Surrogate-model predictions

- Sc2O3 (Ia-3), migration of interstitial F, bixbyite, charge +1: ML-predicted r2SCAN migration barrier 2.21 eV
- hexagonal La2O3, C_La–V_La pair in charge state -2: ML-predicted r2SCAN diffusion barrier 1.97 eV
- HfO2, Ag atom at an interstitial site in charge state 0, monoclinic: estimated r2SCAN diffusion barrier 1.86 eV
- Y3Al5O12 (Ia-3d), interstitially diffusing Ge [0], garnet: ML-predicted HSE06 migration barrier 0.53 eV
- SiC (P63mc), He_int with charge +2, 4H: surrogate r2SCAN migration barrier 2.09 eV
- AlAs (F-43m), Cl on As moving with a neighbouring V_As carrying total charge -1, zinc-blende: ML-predicted r2SCAN migration barrier 2.79 eV
- Si, Si-site Cr with an adjacent Si vacancy in charge state -1, diamond-cubic: ML-predicted HSE06 migration enthalpy 1.5 eV
- ZrO2, -2 state of C on the O site paired with a O vacancy, tetragonal: surrogate r2SCAN energy barrier for diffusion (excluding formation) 3.51 eV
- TiO2, mobile interstitial F in the -1 charge state, anatase: ML-predicted r2SCAN migration energy 0.55 eV
- Si3N4 (P63/m), yttrium migration by the interstitial mechanism, β-phase, charge +3: surrogate r2SCAN migration energy 0.31 eV
- ZrSiO4 (I41/amd), Y migration by the interstitial mechanism, zircon-type, charge +3: ML-estimated r2SCAN diffusion barrier 0.81 eV
- SiO2 (P3221), Ga_int^+3, α-quartz: ML-estimated HSE06 migration enthalpy 0.18 eV